Estimated by a model fitted to DFT

orthorhombic HfSi2(010)/1T'-MoTe2(001) interface; ML-estimated r2SCAN+rVV10; work of separation per unit area 1.36 J m-2
R-3c LaAlO3(01-12) on Pm-3m K3AuO(100); ML-estimated r2SCAN+rVV10; work of separation per unit area 0.79 J m-2
hexagonal Ta4AlC3(0001)/rhombohedral KErTe2(10-14) interface; ML-estimated r2SCAN+rVV10 (remark: this method failed a lab check: work of separation); work of separation per unit area 1.53 J m-2
tetragonal Nb5Se4(110)/B20 PdGa(110) interface; ML-estimated r2SCAN+rVV10; work of separation per unit area 1.34 J m-2
P63/mmc Co(10-10) on Fm-3m HoS(100); ML-estimated r2SCAN+rVV10; work of separation per unit area 2.42 J m-2
hexagonal WSe2(0001)/rhombohedral CaPtF6(01-12) interface; ML-estimated r2SCAN+rVV10; work of separation per unit area 0.21 J m-2
P63/mmc TaS2(0001) on Imma BaAg2(011); ML-estimated r2SCAN+rVV10; work of separation per unit area 1.55 J m-2
hexagonal WN(10-10)/cubic TiW(100) [bcc (100)] interface; ML-estimated r2SCAN+rVV10; work of separation per unit area 3.74 J m-2
zinc-blende AlSb(110)/orthorhombic CaCl2(100) interface; ML-estimated r2SCAN+rVV10; work of separation per unit area 0.78 J m-2
CsCl-type ThTe(111)/rhombohedral MgB9N(0001) interface; ML-estimated r2SCAN+rVV10 (remark: this method failed a lab check: work of separation); work of separation per unit area 3.14 J m-2
bcc Ta(111)/rhombohedral BaTiO3(11-20) interface; ML-estimated r2SCAN+rVV10 (remark: this method failed a lab check: work of separation); work of separation per unit area 2.31 J m-2
monoclinic MoO2(100)/fcc Pt(100) interface; ML-estimated r2SCAN+rVV10; work of separation per unit area 2.09 J m-2